Estimates for ideal, clean interfaces

At the surrogate r2SCAN+rVV10 level, Fm-3m KF(100) on Cmcm Ca3VN3(100) shows a W$_{sep}$ of 0.64 J m⁻².
According to surrogate r2SCAN+rVV10, Pt(001) on AlPO4(10−12) (berlinite structure) (remark: this method failed a lab check: a work of adhesion's change between two substrates) has a W$_{sep}$ of 0.69 J m⁻².
At the surrogate r2SCAN+rVV10 level, hexagonal Ta$_2$GaC(0001) covered by cubic AcH$_2$(110) shows a W$_{sep}$ of 1.67 J m⁻².
At the surrogate r2SCAN+rVV10 level, orthorhombic SrZnO$_2$(101) covered by orthorhombic CaBr$_2$(100) shows a W$_{sep}$ of 0.33 J m⁻².